Estimates from a network trained on simulations.

ML-r2SCAN predicts that a neutral Gd-site vacancy (V_Gd) in Gd2Zn2SiO7 (Cc) (Gd-rich) has an E_f of 13.3 eV.
ML-r2SCAN predicts that amorphous Zr51Se34S15 (remark: a learned potential made the glass) has a static relative permittivity of 20.
ML-HSE06+SOC gives the GaAs1−xSbx (x = 0.375)–Zn0.625Cd0.375S0.5Te0.5 heterointerface on ZnTe(001) (remark: this method failed a lab check) a conduction band step from GaAs0.625Sb0.375 to Zn0.625Cd0.375S0.5Te0.5 of 0.4 eV.
ML-r²SCAN+rVV10 predicts that amorphous Ge5Te92Se3 (remark: a learned potential made the glass) has a formation energy per atom of 0.1 eV atom⁻¹.
ML-r²SCAN+D3 gives amorphous Ge–Si–Sb–Te–Se (36 at.% Ge, 22 at.% Si, 12 at.% Sb, 14 at.% Te and 16 at.% Se) (remark: a learned potential made the glass) a predicted band gap excluding tail states of 1.2 eV.
ML-r2SCAN gives PbSn(PO4)2 (P21/c) a predicted energy gap of 4.7 eV.
ML-HSE06 predicts that a Sb atom occupying a Sn lattice site (Sb_Sn) in stannite Cu2MgSnS4 (remark: further charges may be stable) has a charge-state transition level (+/0) referenced to the VBM of 0.8 eV.
ML-r2SCAN predicts that Y6GeP2Se3 (C2/m) has a predicted energy gap of 0.0 eV.
an ML model of a dielectric-dependent hybrid+SOC gives the β-Ga2O3–β-(AlxGa1−x)2O3 (x = 0.125) heterointerface on β-Al0.5In0.5GaO3(010) (remark: this method failed a lab check) a valence band step from β-Al0.25Ga1.75O3 to β-Ga2O3 of 0.0 eV.
ML-r2SCAN gives Mg4Pd3Au (R-3m) a plasma energy of 7.5 eV.
ML-r2SCAN gives CaGe2O4 (I41/a) a r2SCAN-calculated ε_inf of 3.8.
ML-r2SCAN predicts that La5YIn3AgGe6 (Pm-3m) has a predicted energy gap of 0.0 eV.
ML-r2SCAN gives amorphous boron oxide (remark: a learned potential made the glass) a static relative permittivity of 3.7.
ML-r2SCAN gives Zr15GeO32 (I-42m) (remark: without LO-TO splitting) a maximum zone-center phonon frequency (no LO-TO splitting) of 750 cm⁻¹.
ML-r²SCAN+rVV10 predicts that a BaCdGeTe4(100) slab (Ama2) has an ionization potential of 5.0 eV.
ML-r2SCAN predicts that AuPd4Sb2 (P42/mnm) has a modulus of elasticity in shear of 27 GPa.